In place of calculations or measurements, all entries below give a machine-learned model's estimate of what the named method would yield. Some random noise has been added.

The entry for W(110) on TaN(001) (rock salt structure) with 2.1 N atoms per square nanometre between them (remark: this method has passed no lab check, and failed one on pairs that react) records the ML-estimated r2SCAN+rVV10 relaxed separation work (lower of the values for leaving the impurity on the film or on the substrate) as 3.8 J/m2.
For the Mo(110)/Sr-ended orthorhombic perovskite-type SrHfO3(010) junction incorporating S at a coverage of 0.44 ML (remark: this method failed a lab check: a work of adhesion's change between two substrates), ML-estimated r2SCAN+rVV10 gives the interfacial work of separation (both surfaces relaxed, impurity retained by the one that binds it more strongly) as 0.7 J/m².
Entry for Cr(110) on C-ended WC(0001) (tungsten carbide structure) with 6.8 H atoms per square nanometre trapped beneath the film (remark: this method has passed no lab check, and failed one on pairs that react): ML-estimated r2SCAN+rVV10 relaxed work of adhesion = 5.5 J/m2.
As for W-ended WC(0001) (tungsten carbide structure) covered first with N at a dose of 1.2e15 cm^-2 and then with Ag(111) (remark: not checked against measurements), the relaxed work of adhesion with ML-estimated r2SCAN comes out at about 1.7 J/m2.
Here the relaxed adhesion energy (work per area to split the interface, minimized over which surface keeps the impurity) for Sr(001)/orthorhombic perovskite-type LaScO3(100) with Cr at an areal density of 10.9 nm^-2 between film and substrate (remark: this method failed a lab check: a work of adhesion's change between two substrates) is given by ML-estimated r2SCAN+rVV10 as about 1.10 J/m².
For the interfacial work of separation of Pt(111) on baddeleyite-type ZrO2(001) with Cr at a coverage of 1/2 ML between them (remark: not checked against measurements), ML-estimated r2SCAN yields about 1.4 J/m².
In ML-estimated r2SCAN+rVV10, the work of separation (relaxed, with the impurity staying on whichever surface gives the lower energy) associated with the Ag(111)/rutile-type GeO2(101) interface with Cl at a coverage of 0.50 ML (remark: this method failed a lab check: a work of adhesion's change between two substrates) is 0.5 J/m².
Within ML-estimated r2SCAN+rVV10, the work of separation after relaxation for the AgMg(110)-on-ZrO2(111) (baddeleyite structure) interface carrying 3.4 Cr atoms per square nanometre (remark: this method failed a lab check: a work of adhesion's change between two substrates) comes to about 0.95 J/m2.
